Within ML-r²SCAN with HSE06's shift, amorphous Si63P22Zr15 oxide (remark: a learned potential made the glass; this method failed a lab check) is found to have a predicted Tauc gap of 6.11 eV.
Within ML-r²SCAN with HSE06's shift, glassy Ge33Sb15Se52 (at.%) (remark: a learned potential made the glass; this method failed a lab check) is found to have a predicted Tauc gap of 0.95 eV.
amorphous Si66Ta17Al17 oxynitride with 20% N was studied in ML-r²SCAN with HSE06's shift (remark: a learned potential made the glass; this method failed a lab check), where its predicted Tauc gap equals 4.32 eV.
glassy SnO2–Ga2O3–ZrO2 (50 mol% SnO2, 22 mol% Ga2O3, 28 mol% ZrO2) was studied in ML-r²SCAN with HSE06's shift (remark: a learned potential made the glass; this method failed a lab check), where its predicted Tauc gap equals 3.36 eV.
Within ML-r²SCAN with HSE06's shift, amorphous Si53Al19Ba16Y12 oxide (remark: a learned potential made the glass; this method failed a lab check) is found to have a predicted Tauc gap of 6.44 eV.
amorphous N59Y30Hf11 oxynitride with 24% N was studied in ML-r²SCAN with HSE06's shift (remark: a learned potential made the glass; this method failed a lab check), where its predicted Tauc gap equals 3.90 eV.
amorphous Sb31As10Ta59 was studied in ML-r²SCAN with HSE06's shift (remark: a learned potential made the glass; this method failed a lab check), where its predicted Tauc gap equals 2.24 eV.
Within ML-r²SCAN with HSE06's shift, glassy As26Sb25Te20Se29 (at.%) (remark: a learned potential made the glass; this method failed a lab check) is found to have a predicted Tauc gap of 0.93 eV.
glassy Al0.43Si0.39Hf0.18O0.71N0.71 was studied in ML-r²SCAN with HSE06's shift (remark: a learned potential made the glass; this method failed a lab check), where its predicted Tauc gap equals 4.21 eV.
Within ML-r²SCAN with HSE06's shift, glassy Ge10Si27As28P35 (at.%) (remark: a learned potential made the glass; this method failed a lab check) is found to have a predicted Tauc gap of 1.24 eV.
Within ML-r²SCAN with HSE06's shift, glassy Li19Te12Se34S35 (at.%) (remark: a learned potential made the glass; this method failed a lab check) is found to have a predicted Tauc gap of 1.41 eV.
glassy Al2O3–MgO–HfO2 (27.4 mol% Al2O3, 40.8 mol% MgO, 31.8 mol% HfO2) was studied in ML-r²SCAN with HSE06's shift (remark: a learned potential made the glass; this method failed a lab check), where its predicted Tauc gap equals 5.69 eV.
Within ML-r²SCAN with HSE06's shift, amorphous Si81Al9Ca10 oxide (remark: a learned potential made the glass; this method failed a lab check) is found to have a predicted Tauc gap of 7.09 eV.
Within ML-r²SCAN with HSE06's shift, glassy Ta2O5–ZnO (68.1 mol% Ta2O5, 31.9 mol% ZnO) (remark: a learned potential made the glass; this method failed a lab check) is found to have a predicted Tauc gap of 4.69 eV.
Within ML-r²SCAN with HSE06's shift, glassy Zr8Ge5Te55S32 (at.%) (remark: a learned potential made the glass; this method failed a lab check) is found to have a predicted Tauc gap of 0.71 eV.
Within ML-r²SCAN with HSE06's shift, amorphous Ag81In19 oxide (remark: a learned potential made the glass; this method failed a lab check) is found to have a predicted Tauc gap of 1.68 eV.
glassy Ta2O5–HfO2–Ga2O3 (52.8 mol% Ta2O5, 37.4 mol% HfO2, 9.8 mol% Ga2O3) was studied in ML-r²SCAN with HSE06's shift (remark: a learned potential made the glass; this method failed a lab check), where its predicted Tauc gap equals 4.78 eV.
Within ML-r²SCAN with HSE06's shift, amorphous Ta65Fe35 oxynitride with 52% N (remark: a learned potential made the glass; this method failed a lab check) is found to have a predicted Tauc gap of 3.09 eV.
glassy SiO2–MgO–ZrO2 (48 mol% SiO2, 39 mol% MgO, 13 mol% ZrO2) was studied in ML-r²SCAN with HSE06's shift (remark: a learned potential made the glass; this method failed a lab check), where its predicted Tauc gap equals 5.78 eV.
amorphous Sb19As20Ge6Se55 was studied in ML-r²SCAN with HSE06's shift (remark: a learned potential made the glass; this method failed a lab check), where its predicted Tauc gap equals 1.42 eV.
Within ML-r²SCAN with HSE06's shift, glassy Ge10Sb17Se73 (at.%) (remark: a learned potential made the glass; this method failed a lab check) is found to have a predicted Tauc gap of 1.46 eV.
Within ML-r²SCAN with HSE06's shift, glassy Ta2O5–HfO2 (43.9 mol% Ta2O5, 56.1 mol% HfO2) (remark: a learned potential made the glass; this method failed a lab check) is found to have a predicted Tauc gap of 4.77 eV.
Within ML-r²SCAN with HSE06's shift, glassy B0.62Ti0.38O1.13N0.38 (remark: a learned potential made the glass; this method failed a lab check) is found to have a predicted Tauc gap of 3.57 eV.
Within ML-r²SCAN with HSE06's shift, glassy As26Sb16Se22S36 (at.%) (remark: a learned potential made the glass; this method failed a lab check) is found to have a predicted Tauc gap of 1.68 eV.
Within ML-r²SCAN with HSE06's shift, glassy Ti0.86Zn0.1Al0.04O1.49N0.26 (remark: a learned potential made the glass; this method failed a lab check) is found to have a predicted Tauc gap of 3.46 eV.
Within ML-r²SCAN with HSE06's shift, amorphous Si93Ca7 oxide (remark: a learned potential made the glass; this method failed a lab check) is found to have a predicted Tauc gap of 7.36 eV.
Within ML-r²SCAN with HSE06's shift, amorphous Ga36Se64 (remark: a learned potential made the glass; this method failed a lab check) is found to have a predicted Tauc gap of 1.72 eV.
Within ML-r²SCAN with HSE06's shift, glassy W0.93Si0.07O1.23N1.13 (remark: a learned potential made the glass; this method failed a lab check) is found to have a predicted Tauc gap of 2.93 eV.
Within ML-r²SCAN with HSE06's shift, amorphous Se65Y35 oxide (remark: a learned potential made the glass; this method failed a lab check) is found to have a predicted Tauc gap of 4.77 eV.
amorphous Sb18Te48Ge34 was studied in ML-r²SCAN with HSE06's shift (remark: a learned potential made the glass; this method failed a lab check), where its predicted Tauc gap equals 0.42 eV.
amorphous Mg47Y38Hf15 oxide was studied in ML-r²SCAN with HSE06's shift (remark: a learned potential made the glass; this method failed a lab check), where its predicted Tauc gap equals 5.25 eV.
glassy Sc2O3-Y2O3-Al2O3 (molar ratio 83:12:5) was studied in ML-r²SCAN with HSE06's shift (remark: a learned potential made the glass; this method failed a lab check), where its predicted Tauc gap equals 5.42 eV.